Surrogate-model predictions for possibly hypothetical materials (not simulated directly).

non-crystalline Te0.79Ta0.21O2.105
functional: ML-r2SCAN with HSE06's shift
remark: a learned potential made the glass; this method failed a lab check
estimated optical gap E_opt from Tauc extrapolation: 3.6 eV

As2Cs2MgZn (203) surface (No. 115)
functional: ML-r2SCAN
ionization potential (IP): 2.6 eV

gold(001) on a Sn-terminated calcium stannate (010) substrate
functional: ML-r2SCAN+rVV10
remark: this method failed a lab check
work of separation W_sep: 1.2 J/m^2

aluminum phosphide/In0.375Ga0.625As, (001) orientation, at the in-plane lattice constant of InP
functional: ML-HSE06 + SOC
remark: this method failed a lab check
valence-band offset (AlP minus In0.375Ga0.625As): -0.7 eV

Ac2Mn3Cu5Au10 (P3m1), neutral Cu vacancy, Cu-rich
functional: ML-r2SCAN
formation enthalpy: 0.5 eV

iridium(111) on a diamond-type carbon(110) substrate
functional: ML-r2SCAN+rVV10
remark: this method failed a lab check
work of separation W_sep: 4.9 J/m^2

CoCsF12PV (No. 176)
functional: ML-r2SCAN
remark: without LO-TO splitting
ω_max(Γ): 883 cm⁻¹

Si0.75Ge0.25/Si0.15625Ge0.84375 on Ge(110)
functional: ML-HSE06 + SOC
remark: this method failed a lab check
valence-band offset (Si0.75Ge0.25 minus Si0.15625Ge0.84375): -0.3 eV

Ge3N20Sc3Si9Y (No. 5), nitrogen-site carbon
functional: ML-r2SCAN with HSE06 band edges
remark: further charges may be stable
transition level ε(+/0) measured from the VBM: 0.6 eV

InO3Sc (No. 148), indium-site tin, in the growth that favours it most
functional: ML-r2SCAN with HSE06 band edges
remark: further charges may be stable
E_form (E_F at midgap): -0.8 eV

amorphous Nb38Te26Se36
functional: ML-r2SCAN+rVV10
remark: a learned potential made the glass
Young's modulus of elasticity: 43 GPa

monolayer ZrS2 on Re(0001)
functional: ML-r2SCAN+rVV10 with HSE06 band edges
remark: this method failed a lab check
n-type Schottky barrier height: 0.4 eV

CsTcHI6 (P-1)
functional: ML-HSE06
estimated VBM–CBM gap: 1.6 eV

Ti3Ta2C4 (P-3m1), (10-13) surface
functional: ML-PBEsol
vacuum work function: 4.0 eV

Al (Fm-3m), dilute Ni solute
functional: ML-r2SCAN
enthalpy of dissolution of the solute from its elemental form: -0.9 eV

non-crystalline C76W24 (3.464 g/cm3)
functional: ML-r2SCAN+rVV10
remark: a learned potential made the glass
Young's modulus of elasticity: 653 GPa

Ba4SrAg2 (P21/m)
functional: ML-r2SCAN
estimated VBM–CBM gap: 0.0 eV

ruthenium aluminide (110) on a sodium tantalate (010) substrate
functional: ML-r2SCAN+rVV10
remark: this method failed a lab check
work of separation W_sep: 0.7 J/m^2

P63/mmc Ho(10-10) on Fm-3m Li2Te(111)
functional: ML-r2SCAN+rVV10 with HSE06 band edges
remark: this method failed a lab check; 4f levels left out
n-type Schottky barrier height: 0.5 eV

NbNiO5Sc (No. 2)
functional: ML-r2SCAN+U
electron effective mass m*: 4 m_0

film of monoclinic lead sesquioxide (10-2) on hexagonal lithium niobite (0001)
functional: ML-r2SCAN+rVV10
remark: this method failed a lab check
work of separation W_sep: 1.5 J/m^2

ruthenium aluminide (110) on a B-terminated ditungsten boride (001) substrate
functional: ML-r2SCAN+rVV10
remark: this method failed a lab check
work of separation W_sep: 4.5 J/m^2

ordered CdTe0.2Se0.8 (No. 10)
functional: ML-r2SCAN+rVV10
hole mass: 0.5 m_0

WRh3/Ga2AsP(001) Schottky contact
functional: ML-r2SCAN
interface energy per unit area: 0.6 J/m^2

In0.125Al0.875As0.375P0.625/In0.1875Al0.8125P, (110) orientation, at the in-plane lattice constant of Al0.375Ga0.625P
functional: ML-HSE06 + SOC
remark: this method failed a lab check
valence-band offset (In0.125Al0.875As0.375P0.625 minus In0.1875Al0.8125P): 0.3 eV

Mg(BC4N4)2·2H2O (I-42d)
functional: ML-r2SCAN+rVV10
estimated VBM–CBM gap: 5.9 eV

amorphous Si35Ge33P12Te20
functional: ML-r2SCAN+rVV10
remark: a learned potential made the glass
Young's modulus of elasticity: 58 GPa

Cr4NbW2O14 (P42nm), (110) surface
functional: ML-r2SCAN
ionization potential (IP): 5.8 eV

TiO2 (P21/c), Au on Ti's site
functional: ML-r2SCAN with HSE06 band edges
remark: further charges may be stable
transition level ε(0/-) measured from the VBM: 1.7 eV

amorphous Zr53Ta28Al13Lu6 oxide
functional: ML-r2SCAN
remark: a learned potential made the glass
static dielectric constant: 20

titanium diselenide–single-layer WSi2N4 interface
functional: ML-r2SCAN+rVV10 with HSE06 band edges
remark: this method failed a lab check
n-type Schottky barrier height: 2.3 eV

Pmc21 ScAlN2(110) [wurtzite (10-10)] on P63/mmc La(0001)
functional: ML-r2SCAN+rVV10
remark: this method failed a lab check
work of separation W_sep: 2.1 J/m^2